MgVCu4Ag5 (space group P2/m) | ML-r2SCAN meta-GGA | bare plasma frequency ωpl: 3.83 eV
amorphous SiO2/HfO2 stack with an oxide layer whose cations are 75% strontium and 25% zirconium | ML-r2SCAN meta-GGA (remark: a learned potential made the glass; this method failed a lab check; the HfO2 is largely crystalline) | ΔVt: -0.946 V
C6H4N4O3Ni (space group P2_1/c, monoclinic), nitrogen-site vacancy (VN) | ML-HSE06 hybrid DFT (remark: further charges may be stable) | donor level (0/+) above Ev: 2.59 eV
ordered CuGaSe0.5Te1.5 (space group C2, monoclinic), tellurium-site vacancy (VTe), at the chemical potential limit most favorable to the defect | ML-r2SCAN with HSE06 band edges (remark: further charges may be stable) | ΔHf (EF = E_VBM + Eg/2): 2.16 eV